# Neural-network predictions for known or invented materials (not calculations)

Calculations on orthorhombic PtAg3Au4 in #71 with ML-r2SCAN yield a reflectance (550 nm) of 61.9 %. Calculations on cubic Tm2Zn14In5Cu5 in #225 with ML-r2SCAN yield a reflectance (550 nm) of 74.4 %.